Machine-learning estimates, not calculations

ferroelectric orthorhombic HfO2, phosphorus replacing oxygen neighboring titanium replacing hafnium (P_O–Ti_Hf) by surrogate DFT-HSE06 -> pairing energy ((P_O-Ti_Hf)^+1 formed from P_O^+1 + Ti_Hf^0, isolated defects minus complex) 1.02 eV